Estimated by a model fitted to DFT

At the ML-estimated r2SCAN+rVV10 level, TiN(001) on Li2O(110) (antifluorite structure) (remark: this method failed a lab check: a work of adhesion's change between two substrates) shows a work of separation of 0.89 J/m². According to ML-estimated r2SCAN+rVV10, a film of Cu (100) on WC (11-20) has a work of separation of 3.59 J/m². At the ML-estimated r2SCAN+rVV10 level, a film of TiW (110) [bcc (110)] on CuInO2 (01-12) (remark: this method failed a lab check: work of separation) shows a work of separation of 3.12 J/m². According to ML-estimated r2SCAN+rVV10, a film of body-centered cubic W (111) on ZrB2 (10-11) has a work of separation of 3.88 J/m². At the ML-estimated r2SCAN+rVV10 level, a film of polar orthorhombic ZrO2 (100) on BaSiF6 (10-10) shows a work of separation of 0.76 J/m². At the ML-estimated r2SCAN+rVV10 level, I4/mmm In(110) on Im-3m Mo(110) shows a work of separation of 2.81 J/m². At the ML-estimated r2SCAN+rVV10 level, a film of TaB (111) on Cu (100) shows a work of separation of 3.7 J/m². According to ML-estimated r2SCAN+rVV10, a film of ScN (100) on B6As (0001) has a work of separation of 1.79 J/m².